# Predictions of a model fitted to DFT for materials that may not exist (not calculations)

Calculations on cubic Zn₅Se₃O₂ (I-43m) with ML-r2SCAN, quasi-harmonic to first order yield a mean linear thermal expansion coefficient at 300 K from r2SCAN of 6.6 10⁻⁶/K. Calculations on orthorhombic SiYCuSe₃ (Cmcm) (T = 300 K) with ML-r2SCAN+rVV10 yield a monoisotopic lattice thermal conductivity of 1.85 W m-1 K-1.